Output of a DFT surrogate for possibly hypothetical materials (not first-principles results).

Calculations on non-crystalline Ge$_{10}$La$_{24}$Sb$_{27}$Se$_{39}$ with ML-r²SCAN+rVV10 (remark: a learned potential made the glass) yield a per-atom formation energy of -0.90 eV atom⁻¹. With ML-r²SCAN+rVV10, we obtain for non-crystalline Ge$_{10}$S$_{42}$Sb$_{33}$Se$_{15}$ (remark: a learned potential made the glass) a per-atom formation energy of -0.19 eV atom⁻¹. Calculations on amorphous Al41Fe37Si22 oxide with ML-r²SCAN+rVV10 (remark: a learned potential made the glass) yield a per-atom formation energy of -2.78 eV atom⁻¹. Calculations on non-crystalline Sn$_{0.7}$In$_{0.16}$Al$_{0.14}$O$_{1.85}$ with ML-r²SCAN+rVV10 (remark: a learned potential made the glass) yield a per-atom formation energy of -1.92 eV atom⁻¹. Calculations on amorphous Zr38La30Si17Hf15 oxide with ML-r²SCAN+rVV10 (remark: a learned potential made the glass) yield a per-atom formation energy of -3.61 eV atom⁻¹. Calculations on amorphous Ca58Zr28Y14 with ML-r2SCAN (remark: a learned potential made the glass) yield a per-atom formation energy of 0.19 eV atom⁻¹. With ML-r²SCAN+rVV10, we obtain for non-crystalline Y$_{0.83}$B$_{0.17}$O$_{1.5}$ (remark: a learned potential made the glass) a per-atom formation energy of -3.66 eV atom⁻¹. Calculations on non-crystalline Sn$_{0.43}$Mg$_{0.34}$Zn$_{0.23}$O$_{1.43}$ with ML-r²SCAN+rVV10 (remark: a learned potential made the glass) yield a per-atom formation energy of -2.06 eV atom⁻¹. With ML-r²SCAN+rVV10, we obtain for non-crystalline Ge$_{13}$S$_{12}$Se$_{57}$Si$_{18}$ (remark: a learned potential made the glass) a per-atom formation energy of -0.33 eV atom⁻¹. Calculations on non-crystalline As$_{10}$Se$_{54}$Ti$_{36}$ with ML-r²SCAN+rVV10 (remark: a learned potential made the glass) yield a per-atom formation energy of -0.96 eV atom⁻¹. Calculations on non-crystalline In$_{0.58}$Al$_{0.31}$W$_{0.11}$O$_{1.665}$ with ML-r²SCAN+rVV10 (remark: a learned potential made the glass) yield a per-atom formation energy of -2.27 eV atom⁻¹. Calculations on amorphous Si33W32Ge26Ga9 oxide with ML-r²SCAN+rVV10 (remark: a learned potential made the glass) yield a per-atom formation energy of -2.27 eV atom⁻¹. Calculations on amorphous Ta31Pt30Te20Ge19 oxide with ML-r²SCAN+rVV10 (remark: a learned potential made the glass) yield a per-atom formation energy of -1.98 eV atom⁻¹. Calculations on amorphous Fe52N38Au10 with ML-r2SCAN (remark: a learned potential made the glass) yield a per-atom formation energy of 0.09 eV atom⁻¹. With ML-r²SCAN+rVV10, we obtain for non-crystalline Ti$_{0.42}$Zr$_{0.36}$Nb$_{0.22}$O$_{2.11}$ (remark: a learned potential made the glass) a per-atom formation energy of -3.33 eV atom⁻¹. With ML-r²SCAN+rVV10, we obtain for non-crystalline H$_{16}$N$_{29}$Pt$_{28}$Si$_{27}$ (mass density 2.897 g cm⁻³) (remark: a learned potential made the glass) a per-atom formation energy of -0.54 eV atom⁻¹. With ML-r²SCAN+rVV10, we obtain for non-crystalline Si$_{0.92}$Hf$_{0.08}$O$_{x}$N$_{y}$ (N/(N+O) = 0.25) (remark: a learned potential made the glass) a per-atom formation energy of -2.45 eV atom⁻¹. Calculations on non-crystalline Hf$_{0.42}$Zr$_{0.35}$Al$_{0.23}$O$_{1.885}$ with ML-r²SCAN+rVV10 (remark: a learned potential made the glass) yield a per-atom formation energy of -3.60 eV atom⁻¹. With ML-r²SCAN+rVV10, we obtain for amorphous Ta51In36Se13 oxide (remark: a learned potential made the glass) a per-atom formation energy of -2.49 eV atom⁻¹. With ML-r2SCAN, we obtain for a-B$_{8}$Hf$_{71}$Ta$_{12}$Y$_{9}$ (remark: a learned potential made the glass) a per-atom formation energy of 0.09 eV atom⁻¹. With ML-r²SCAN+rVV10, we obtain for non-crystalline Y$_{0.67}$Si$_{0.33}$O$_{1.665}$ (remark: a learned potential made the glass) a per-atom formation energy of -3.59 eV atom⁻¹. With ML-r²SCAN+rVV10, we obtain for amorphous Pb63Ti28Bi9 oxide (remark: a learned potential made the glass) a per-atom formation energy of -1.98 eV atom⁻¹. With ML-r²SCAN+rVV10, we obtain for non-crystalline Zr$_{0.87}$P$_{0.13}$O$_{2.065}$ (remark: a learned potential made the glass) a per-atom formation energy of -3.49 eV atom⁻¹. With ML-r2SCAN, we obtain for non-crystalline N$_{17}$Sr$_{55}$Zr$_{28}$ (remark: a learned potential made the glass) a per-atom formation energy of -0.31 eV atom⁻¹. Calculations on non-crystalline Zn$_{0.84}$In$_{0.16}$O$_{1.08}$ with ML-r²SCAN+rVV10 (remark: a learned potential made the glass) yield a per-atom formation energy of -1.56 eV atom⁻¹. With ML-r²SCAN+rVV10, we obtain for non-crystalline Si$_{0.75}$Zr$_{0.25}$O$_{x}$N$_{y}$ (N/(N+O) = 0.31) (remark: a learned potential made the glass) a per-atom formation energy of -2.45 eV atom⁻¹. Calculations on non-crystalline In$_{67}$S$_{10}$Se$_{23}$ with ML-r²SCAN+rVV10 (remark: a learned potential made the glass) yield a per-atom formation energy of -0.29 eV atom⁻¹. Calculations on amorphous Sr61Ge39 oxide with ML-r²SCAN+rVV10 (remark: a learned potential made the glass) yield a per-atom formation energy of -2.65 eV atom⁻¹. Calculations on a-Fe$_{94}$Zr$_{6}$ (mass density 2.456 g cm⁻³) with ML-r²SCAN+rVV10 (remark: a learned potential made the glass) yield a per-atom formation energy of 0.25 eV atom⁻¹. Calculations on non-crystalline B$_{26}$Si$_{17}$Ti$_{35}$Zr$_{22}$ with ML-r2SCAN (remark: a learned potential made the glass) yield a per-atom formation energy of -0.47 eV atom⁻¹. Calculations on amorphous Fe57Mg43 oxide with ML-r²SCAN+rVV10 (remark: a learned potential made the glass) yield a per-atom formation energy of -2.40 eV atom⁻¹. Calculations on non-crystalline Al$_{0.54}$Si$_{0.26}$Lu$_{0.12}$Ba$_{0.08}$O$_{1.59}$ with ML-r²SCAN+rVV10 (remark: a learned potential made the glass) yield a per-atom formation energy of -3.24 eV atom⁻¹.